Estimated by a model fitted to DFT

monoclinic HfO2, C on Hf's site next to interstitial Cr
functional: estimated HSE06
remark: shallow levels aren't counted
ε(-2/-3) above the valence band maximum: 4.8 eV